Machine-learning estimates, not calculations

Task: estimate the ML-estimated r2SCAN+rVV10 result for cubic TiN(100) on top of cubic RbAu(110) (remark: this method failed a lab check: work of separation).
Answer: work of separation 0.73 J/m2